Formula  Symmetry  System  Theory  Remark  Result
ZrRh4Os(010) surface  Cmmm, #65  -  ML-r2SCAN  -  E_vac − EF 4.55 eV
Sr2AlGeP  P21/m, #11  Ge-site As  ML-r²SCAN+rVV10 with HSE06 band edges  further charges may be stable  transition level ε(+/0) measured from the VBM 0.62 eV
Ni2ZnSn(100) surface  Fm-3m, #225  -  ML-r2SCAN  -  E_vac − EF 4.41 eV
P4/mbm YB4(100) on Fm-3m BaF2(111)  -  -  ML-r²SCAN+rVV10 with HSE06 band edges  this method failed a lab check  n-type SBH 2.39 eV